Machine-learning estimates, not calculations

- Pm-3m Ti3AlC(111) on Cmcm SrSn(010): ML-estimated r²SCAN+rVV10 work of separation 1.6 J/m^2
- AgInO2 (01-12) with a MgSiN2 (100) overlayer: ML-estimated r²SCAN+rVV10 work of separation 1.7 J/m^2